Compound & Symmetry & Theory & Intensity of the strongest IR band [km/mol] \\
\hline
Ag$_{4}$(WO$_{4}$)Te & P2$_{1}$3 & ML-r2SCAN meta-GGA & 2880 \\
Ba2ZrF8 & C2/m & ML-r2SCAN meta-GGA & 733 \\
Sr$_{3}$PN & Pnma & ML-r2SCAN+rVV10 and r2SCAN & 1141 \\
IrSiS & P21/c & ML-r2SCAN meta-GGA & 316 \\
AgGa$_{4}$AlS$_{8}$ & P$\bar{4}$2m & ML-r2SCAN+rVV10 and r2SCAN & 1374 \\
Cu$_{2}$CdSiS$_{4}$ & I$\bar{4}$2m & ML-r2SCAN meta-GGA & 1047 \\
WInO4 & P-1 & ML-r2SCAN meta-GGA & 1224 \\
KIrO$_{2}$ & Pna2$_{1}$ & ML-r2SCAN meta-GGA & 551 \\
Ga$_{2}$TeS & P3m1 & ML-r2SCAN+rVV10 and r2SCAN & 572 \\
Na4TcH6 & R-3c & ML-r2SCAN meta-GGA & 2814 \\
BaDy$_{2}$O$_{4}$ & Fd$\bar{3}$m & ML-r2SCAN meta-GGA & 3601 \\
Pr$_{2}$MgPdO$_{6}$ & P2$_{1}$/c & ML-r2SCAN meta-GGA & 904 \\